Q: What does ML-r2SCAN+rVV10 give for Te-Hf-O glass (cation ratio Te:Hf = 56:44) (remark: a learned potential made the glass)?
A: The formation energy is -2.22 eV per atom.

Task: estimate the ML-r2SCAN+U result for triclinic MgFe3La8O16 in No. 2.
Answer: K_0 135 GPa